Estimates, from a fitted model

Importantly, the ML-estimated Young's modulus of Rh15Ir2O15 is 90 GPa.
Keep in mind that the ML-estimated bandgap of K2Mg3Se4 is 3.57 electron-volts.
LuCoSb displays an ML-estimated thermal conductivity of 0.0383 W/(cm K).
KBaF3 | ML-estimated elastic constant C11 | 60 GPa
K0.9Rb0.1GaCl4 datasheet
ML-estimated band gap energy (typ.): 5.67 electronvolts
Key facts about Ba9Tl2ZrGe6O24
• ML-estimated modulus of compression: 86 gigapascals
Parameter used for Ba2Cr2FeAs2Se9 — ML-estimated band gap: 1.07 eV
Na3PO4 (RT): ML-estimated photoemission threshold = 5.40 electron volts